Machine-learning estimates, not calculations

InN(0001)A covered by YGe$_3$(001) / surrogate r2SCAN+rVV10 (remark: this method failed a lab check: work of separation) / ideal work of separation 2.22 J m⁻²
SrPd$_2$(110) covered by Zr$_2$InN(0001) / surrogate r2SCAN+rVV10 / ideal work of separation 3.36 J m⁻²
YPO$_4$(100) covered by Pb(001) / surrogate r2SCAN+rVV10 (remark: this method failed a lab check: a work of adhesion's change between two substrates) / ideal work of separation 0.38 J m⁻²
MgO$_2$H$_2$(0001) covered by Rb$_2$Se(111) / surrogate r2SCAN+rVV10 / ideal work of separation 0.32 J m⁻²
P21/m ZrS3(001) on Pnma YF3(010) / surrogate r2SCAN+rVV10 / ideal work of separation 0.26 J m⁻²
AgCd$_2$GaS$_4$(100) covered by ZnWO$_4$(010) / surrogate r2SCAN+rVV10 / ideal work of separation 0.62 J m⁻²
ScAlN$_2$(100) [wurtzite (11-20)] covered by In(101) / surrogate r2SCAN+rVV10 (remark: this method failed a lab check: work of separation) / ideal work of separation 1.22 J m⁻²
TiS$_3$(001) covered by SnO$_2$(101) / surrogate r2SCAN+rVV10 / ideal work of separation 0.36 J m⁻²
CaMg$_2$As$_2$(10-11) covered by RuO$_2$(101) / surrogate r2SCAN+rVV10 (remark: this method failed a lab check: work of separation) / ideal work of separation 1.23 J m⁻²
AgI(100) covered by Hf(10-10) / surrogate r2SCAN+rVV10 (remark: this method failed a lab check: work of separation) / ideal work of separation 1.89 J m⁻²
Pd$_3$Te$_2$(021) covered by Pt$_2$Si(101) / surrogate r2SCAN+rVV10 / ideal work of separation 2.3 J m⁻²
P-3m1 Ag2BaS2(0001) on R-3m Bi2Te3(0001) / surrogate r2SCAN+rVV10 / ideal work of separation 0.54 J m⁻²
PbS(111) covered by BaBr$_2$(001) / surrogate r2SCAN+rVV10 / ideal work of separation 0.3 J m⁻²
ZrAl$_3$(001) covered by LiTl(110) / surrogate r2SCAN+rVV10 / ideal work of separation 1.49 J m⁻²
LaRh$_2$(100) covered by ZrC(100) / surrogate r2SCAN+rVV10 / ideal work of separation 2.6 J m⁻²
NdSb(100) covered by Co$_2$MnSn(100) / surrogate r2SCAN+rVV10 / ideal work of separation 2.47 J m⁻²
P(010) covered by BaPd(010) / surrogate r2SCAN+rVV10 (remark: this method failed a lab check: work of separation) / ideal work of separation 1.05 J m⁻²
BeS(110) covered by TiSi$_2$(001) [Fddd] / surrogate r2SCAN+rVV10 (remark: this method failed a lab check: work of separation) / ideal work of separation 0.83 J m⁻²
YFeO$_3$(110) covered by GdNbO$_4$(110) / surrogate r2SCAN+rVV10 / ideal work of separation 1.52 J m⁻²
TlAgTe(100) covered by cubic ZnS(100) / surrogate r2SCAN+rVV10 / ideal work of separation 0.69 J m⁻²
Ta-terminated tungsten carbide-type TaN(10−11) covered by Ce(111) / surrogate r2SCAN+rVV10 (remark: this method has passed no lab check, and failed one on pairs that react) / ideal work of separation 3.35 J m⁻²
C2/c Cu6Sn5(110) on I41/amd Sn(100) / surrogate r2SCAN+rVV10 / ideal work of separation 1.37 J m⁻²
BaS$_3$(001) covered by Tc(0001) / surrogate r2SCAN+rVV10 (remark: this method failed a lab check: work of separation) / ideal work of separation 2.88 J m⁻²
WTe$_2$(001) covered by V$_3$Sb(110) / surrogate r2SCAN+rVV10 / ideal work of separation 2 J m⁻²
P4/mmm CuAu(110) on Pm-3m Cu3Au(111) / surrogate r2SCAN+rVV10 / ideal work of separation 2.88 J m⁻²
NaTaO$_3$(010) covered by Sn(100) / surrogate r2SCAN+rVV10 (remark: this method failed a lab check: a work of adhesion's change between two substrates) / ideal work of separation 0.48 J m⁻²
Pm-3m HoTl(110) on F-43m NiMnSb(111) / surrogate r2SCAN+rVV10 / ideal work of separation 2.45 J m⁻²
ZnPtF$_6$(01-12) covered by NbTe$_2$(20-1) / surrogate r2SCAN+rVV10 (remark: this method failed a lab check: work of separation) / ideal work of separation 0.35 J m⁻²
Ge(110) covered by ZrH$_2$(112) / surrogate r2SCAN+rVV10 (remark: this method failed a lab check: work of separation) / ideal work of separation 2.08 J m⁻²
NaCl(110) covered by ThCl$_4$(100) / surrogate r2SCAN+rVV10 / ideal work of separation 0.14 J m⁻²
I4/mcm CoSn2(101) on Im-3m Mo(100) / surrogate r2SCAN+rVV10 / ideal work of separation 3.6 J m⁻²
LaTaO$_4$(001) covered by Ir(100) / surrogate r2SCAN+rVV10 (remark: this method failed a lab check: work of separation) / ideal work of separation 1.07 J m⁻²